These calculated values have been blurred a little, so none is exact.

With approximate r2SCAN, the migration energy (Em) parallel to [0 0 1] for V_Zr-mediated Ta_Zr diffusion in ZrO₂ (P2₁/c, monoclinic, triply negative) is 3.30 eV.
This section concerns Moᵢ diffusion in Y₃Al₅O₁₂ (Ia-3d, garnet, doubly positive, unpaired electrons: 2), whose migration barrier for 3D diffusion in approximate r2SCAN is about 0.76 eV.
With exchange and correlation described by approximate HSE06, the energy barrier for migration within the (0 0 1) plane for V_O-mediated S_O diffusion in ZnO (net charge 0) (remark: In r2SCAN, at the highest saddle, a mostly filled level lies 0.18 eV above the host's conduction edge, so with that method's gap the defect may not hold this charge there) is 2.8 eV.
Next is V_Ge-mediated N_Ge diffusion in Ge (doubly negative, unpaired electrons: 1) (remark: The search reached its limit of time before it had tried every likely hop, so a lower path is likelier than usual; r2SCAN's barrier changed by +0.30 eV from the smaller supercell to the larger, so it may not be converged in the cell's size; At the lowest form or the saddle a carrier is only weakly bound, and spreads over much of the supercell), where approximate HSE06 puts the migration barrier for 3D diffusion at about 2.35 eV.
The value we adopt for the approximate HSE06 migration barrier for 3D diffusion of Asᵢ diffusion in BN (F-43m, zinc-blende, net charge +5) (remark: In r2SCAN a form with the displaced host atom further from the guest, or the host further rearranged, lies up to 1.0 eV below the lowest compact form) is 6.88 eV.
If you need the migration energy (Em) parallel to [0 1 0] for Cᵢ diffusion in Ga₂O₃ (C2/m, β-phase, net charge +4), approximate r2SCAN gives about 1.4 eV.
What does approximate HSE06 give for the migration barrier for 3D diffusion of Crᵢ diffusion in ordered Si₀.₅Ge₀.₅ (F-43m, ordered zinc-blende, singly positive, unpaired electrons: 5)? 0.49 eV.
In the approximate HSE06 description of V_O-mediated N_O diffusion in ZrO₂ (P2₁/c, monoclinic, singly positive), the energy barrier for migration within the (1 0 0) plane is 2.36 eV.
When Sᵢ diffusion in Sc₂O₃ (Ia-3, bixbyite, doubly negative) (remark: In r2SCAN a form with the displaced host atom further from the guest, or the host further rearranged, lies up to 1.1 eV below the lowest compact form) is treated with approximate r2SCAN, the migration barrier for 3D diffusion is 2.0 eV.
Entry for Cl migration by the interstitial mechanism in CaF2 (Fm-3m, fluorite-type, charge -1) (remark: In r2SCAN a form with the displaced host atom further from the guest, or the host further rearranged, lies up to 0.5 eV below the lowest compact form; The lowest form's or the saddle's largest moves, in the smaller cell and then in HSE06, add up to over 0.8 Å, so HSE06's value is less sure): approximate r2SCAN migration barrier for 3D diffusion = about 0.5 eV.
Our approximate HSE06 estimate of the migration energy (Em) parallel to [0 1 0] for Pᵢ diffusion in Al₂O₃ (C2/m, θ-phase, singly negative) (remark: The lowest form's or the saddle's largest moves, in the smaller cell and then in HSE06, add up to over 0.8 Å, so HSE06's value is less sure) is 0.1 eV.
If you need the migration barrier for 3D diffusion for Mnᵢ diffusion in SiC (F-43m, 3C, singly positive) (remark: At the highest saddle the closed shell isn't the lowest electronic state; If the spin changes on the way, to 4 unpaired electrons, the barrier in r2SCAN could be as low as 2.45 eV; If the spin changes on the way, to 4 unpaired electrons, the barrier in HSE06 could be as low as 2.24 eV; If the spin changes on the way, to 2 unpaired electrons, the barrier in r2SCAN in the smaller cell could be as low as 3.25 eV), approximate r2SCAN gives 4.11 eV.
Note that the approximate HSE06 migration energy (Em) parallel to [0 1 0] for Taᵢ diffusion in YF₃ (Pnma, orthorhombic, net charge +5) (remark: The lowest form's or the saddle's largest moves, in the smaller cell and then in HSE06, add up to over 0.8 Å, so HSE06's value is less sure) is about 1.5 eV.
What does approximate r2SCAN give for the migration barrier for 3D diffusion of Ta migration by the interstitial mechanism in Sc2O3 (Ia-3, bixbyite, charge +2, unpaired electrons: 3) (remark: If the spin changes on the way, to 1 unpaired electrons, the barrier in r2SCAN could be as low as 2.02 eV; If the spin changes on the way, to 1 unpaired electrons, the barrier in HSE06 could be as low as 2.12 eV)? 2.1 eV.
Our approximate r2SCAN estimate of the migration barrier for 3D diffusion for Ni migration by the interstitial mechanism in InP (F-43m, zinc-blende, charge 0) is 0.55 eV.
